Surrogate-model predictions

{"formula": "monoclinic ZrO2", "case": "Y occupying one Zr site paired with a single Zr vacancy at nearest-neighbour distance", "xc": "estimated HSE06", "remark": "shallow levels aren't counted", "transition level above valence band (-3/-5) [eV]": 2.29}
{"formula": "Al2O3", "sg": "R-3c", "case": "Al-site Ni with an adjacent Al vacancy with charge -2, corundum", "xc": "surrogate r2SCAN", "migration barrier [eV]": 2.45}
{"formula": "zinc-blende CdTe", "case": "indium at a cadmium site paired with tin in place of one cadmium atom", "xc": "ML-estimated HSE06", "association energy for In_Cd(+1) + Sn_Cd(+2) → In_Cd–Sn_Cd(+3) [eV]": -0.47}
{"formula": "HfZrO4", "sg": "Pc", "case": "C substituting for O paired with Cd at a site normally held by Hf at nearest-neighbour distance, an ordered alloy", "xc": "estimated HSE06", "association energy for C_O(+2) + Cd_Hf(-2) → C_O–Cd_Hf(0) [eV]": 1.85}
{"formula": "In2O3", "case": "+1 state of the Cr interstitial, bixbyite", "xc": "ML-estimated r2SCAN", "migration enthalpy [eV]": 0.79}
{"formula": "wurtzite ZnO", "sg": "P6_3mc", "case": "complex formed by the vanadium interstitial and an Al atom occupying a Zn lattice site", "xc": "ML-predicted hybrid DFT (HSE06)", "binding energy (positive if they attract) (Fermi level at mid-gap) [eV]": -1.13}
{"formula": "polar orthorhombic HfO2", "sg": "Pca21", "case": "Be interstitial as a nearest neighbour of substitutional W on the Hf site", "xc": "surrogate HSE06", "fixed-charge binding energy (q = +4) [eV]": -0.29}
{"formula": "zinc-blende ZnSe", "case": "Lu occupying one Zn site adjacent to the Cl-on-Se substitution", "xc": "ML-predicted HSE06", "binding energy of the neutral pair [eV]": 0.13}
{"formula": "wurtzite GaN", "sg": "P63mc", "case": "single Ta atom replacing Ga in the first coordination shell of a vacant Ga site", "xc": "estimated HSE06", "binding energy (positive if they attract) (between neutral defects) [eV]": 4.97}
{"formula": "hexagonal La2O3", "case": "In_La substitutional defect paired with the Si_O substitutional defect at nearest-neighbour distance", "xc": "ML-estimated HSE06", "remark": "shallow levels aren't counted", "position of the +4/+2 level above the VBM [eV]": 2.73}
{"formula": "InGaZnO4", "sg": "P2/m", "case": "Ba_In substitution next to a Zn_In substitution, an ordered alloy", "xc": "ML-predicted HSE06", "remark": "shallow levels aren't counted", "transition level above valence band (-1/-2) [eV]": 1.39}
{"formula": "rock-salt MgO", "case": "Be on the Mg site next to a Li atom at an interstitial site", "xc": "ML-predicted HSE06", "Fermi-level-dependent binding energy at the conduction band's bottom [eV]": 1.33}
{"formula": "sinoite (Si2N2O)", "case": "Na_Si-F_i complex", "xc": "ML-HSE06", "remark": "shallow levels aren't counted", "ε(+2/+1) referenced to the valence band edge [eV]": 0.13}
{"formula": "SiC", "sg": "F-43m", "case": "migration of interstitial W, 3C, charge 0", "xc": "ML-r2SCAN", "migration barrier [eV]": 2.06}
{"formula": "zinc-blende InP", "case": "B occupying one In site as a nearest neighbour of interstitial N", "xc": "surrogate HSE06", "binding energy (positive if they attract) (B_In(0) + N_i(0) → B_In–N_i(0)) [eV]": 0.73}
{"formula": "β-Si3N4", "sg": "P63/m", "case": "As_Si-P_Si pair", "xc": "estimated HSE06", "binding energy of the neutral pair [eV]": 2.94}